# Learned estimates of DFT results for known or invented materials

According to ML-HSE06+SOC, an In0.25Al0.75As0.1875P0.8125/In0.25Ga0.75As0.625P0.375 heterostructure, coherently strained to (110)-oriented GaAs (remark: this method failed a lab check) has a ΔEv (In0.25Al0.75As0.1875P0.8125 relative to In0.25Ga0.75As0.625P0.375) of -0.64 eV.
At the ML-HSE06+SOC level, an In0.375Al0.375Ga0.25As0.625P0.375/AlSb heterostructure, coherently strained to (001)-oriented GaSb (remark: this method failed a lab check) shows a ΔEv (In0.375Al0.375Ga0.25As0.625P0.375 relative to AlSb) of -0.25 eV.
At the ML-HSE06+SOC level, an AlAs/In0.1875Al0.8125As0.4375P0.5625 heterostructure, coherently strained to (110)-oriented GaAs (remark: this method failed a lab check) shows a ΔEv (AlAs relative to In0.1875Al0.8125As0.4375P0.5625) of 0.13 eV.
At the ML-HSE06+SOC level, a Ga0.875Al0.125Sb/In0.25Ga0.75As0.6875Sb0.3125 heterostructure, coherently strained to (001)-oriented AlAs0.5Sb0.5 (remark: this method failed a lab check) shows a ΔEv (Al0.125Ga0.875Sb relative to In0.25Ga0.75As0.6875Sb0.3125) of 0.44 eV.
According to ML-HSE06+SOC, In0.25Ga0.75Sb/AlAs0.375Sb0.625 on GaAs(001) (remark: this method failed a lab check) has a ΔEv (In0.25Ga0.75Sb relative to AlAs0.375Sb0.625) of 0.91 eV.
According to ML-HSE06+SOC, a Ga0.5625Al0.4375As/Ga0.375Al0.625As heterostructure, coherently strained to (001)-oriented InP (remark: this method failed a lab check) has a ΔEv (Al0.4375Ga0.5625As relative to Al0.625Ga0.375As) of 0.11 eV.
At the ML-HSE06+SOC level, MgS0.9375Te0.0625/GaAs on InP(001) (remark: this method failed a lab check) shows a ΔEv (MgS0.9375Te0.0625 relative to GaAs) of -1.79 eV.
At the ML-HSE06+SOC level, an AlP0.3125As0.6875/MgSe heterostructure, coherently strained to (001)-oriented AlAs (remark: this method failed a lab check) shows a ΔEv (AlAs0.6875P0.3125 relative to MgSe) of 1.33 eV.
According to ML-HSE06+SOC, an In0.75Ga0.25As0.5625P0.4375/AlP0.25As0.75 heterostructure, coherently strained to (001)-oriented InP (remark: this method failed a lab check) has a ΔEv (In0.75Ga0.25As0.5625P0.4375 relative to AlAs0.75P0.25) of 0.26 eV.
According to ML-HSE06+SOC, a Ga0.6875Al0.3125As/In0.3125Ga0.6875As0.5P0.5 heterostructure, coherently strained to (110)-oriented Ge (remark: this method failed a lab check) has a ΔEv (Al0.3125Ga0.6875As relative to In0.3125Ga0.6875As0.5P0.5) of -0.01 eV.
According to ML-HSE06+SOC, a GaSb/GaSb0.625As0.375 heterostructure, coherently strained to (001)-oriented InAs (remark: this method failed a lab check) has a ΔEv (GaSb relative to GaAs0.375Sb0.625) of 0.08 eV.
At the ML-HSE06+SOC level, a Ga0.625In0.375As/Ga0.3125Al0.6875As heterostructure, coherently strained to (001)-oriented InP (remark: this method failed a lab check) shows a ΔEv (In0.375Ga0.625As relative to Al0.6875Ga0.3125As) of 0.26 eV.
At the ML-HSE06+SOC level, an In0.375Ga0.625As0.8125Sb0.1875/InP0.9375As0.0625 heterostructure, coherently strained to (001)-oriented InP (remark: this method failed a lab check) shows a ΔEv (In0.375Ga0.625As0.8125Sb0.1875 relative to InAs0.0625P0.9375) of 0.61 eV.
According to ML-HSE06+SOC, an Al0.5625In0.4375As/Zn0.25Cd0.3125Mg0.4375S0.75Se0.25 heterostructure, coherently strained to (001)-oriented InP (remark: this method failed a lab check) has a ΔEv (In0.4375Al0.5625As relative to Zn0.25Cd0.3125Mg0.4375S0.75Se0.25) of 1.27 eV.
According to ML-HSE06+SOC, a GaSb0.4375As0.5625/In0.125Al0.5625Ga0.3125P heterostructure, coherently strained to (110)-oriented Ge (remark: this method failed a lab check) has a ΔEv (GaAs0.5625Sb0.4375 relative to In0.125Al0.5625Ga0.3125P) of 1.33 eV.
According to ML-HSE06+SOC, an Al0.1875In0.8125Sb/MgTe0.6875Se0.3125 heterostructure, coherently strained to (110)-oriented CdTe (remark: this method failed a lab check) has a ΔEv (In0.8125Al0.1875Sb relative to MgSe0.3125Te0.6875) of 1.49 eV.
According to ML-HSE06+SOC, ZnSe/Al0.1875Ga0.8125As0.0625P0.9375 on ZnSe(001) (remark: this method failed a lab check) has a ΔEv (ZnSe relative to Al0.1875Ga0.8125As0.0625P0.9375) of -0.51 eV.
At the ML-HSE06+SOC level, a Ga0.9375Al0.0625As/Al0.0625In0.9375P heterostructure, coherently strained to (001)-oriented InP (remark: this method failed a lab check) shows a ΔEv (Al0.0625Ga0.9375As relative to In0.9375Al0.0625P) of 0.59 eV.
According to ML-HSE06+SOC, a Si0.1875Ge0.78125Sn0.03125/Si heterostructure, coherently strained to (110)-oriented Ge (remark: this method failed a lab check) has a ΔEv (Si0.1875Ge0.78125Sn0.03125 relative to Si) of 0.47 eV.
At the ML-HSE06+SOC level, a Si0.375Ge0.59375Sn0.03125/Zn0.125Mg0.875S0.875Se0.125 heterostructure, coherently strained to (001)-oriented GaAs (remark: this method failed a lab check) shows a ΔEv (Si0.375Ge0.59375Sn0.03125 relative to Zn0.125Mg0.875S0.875Se0.125) of 2.38 eV.
At the ML-HSE06+SOC level, an In0.625Al0.1875Ga0.1875As/In0.3125Al0.5625Ga0.125As heterostructure, coherently strained to (001)-oriented InP (remark: this method failed a lab check) shows a ΔEv (In0.625Al0.1875Ga0.1875As relative to In0.3125Al0.5625Ga0.125As) of 0.15 eV.
At the ML-HSE06+SOC level, a Ga0.1875In0.8125As/InP0.75As0.25 heterostructure, coherently strained to (110)-oriented Hg0.1875Cd0.8125S (remark: this method failed a lab check) shows a ΔEv (In0.8125Ga0.1875As relative to InAs0.25P0.75) of 0.39 eV.
According to ML-HSE06+SOC, a GaSb0.75As0.25/In0.5625Al0.1875Ga0.25As heterostructure, coherently strained to (001)-oriented GaAs (remark: this method failed a lab check) has a ΔEv (GaAs0.25Sb0.75 relative to In0.5625Al0.1875Ga0.25As) of 0.83 eV.
According to ML-HSE06+SOC, a GaP/GaSb0.8125As0.1875 heterostructure, coherently strained to (001)-oriented GaAs (remark: this method failed a lab check) has a ΔEv (GaP relative to GaAs0.1875Sb0.8125) of -1.22 eV.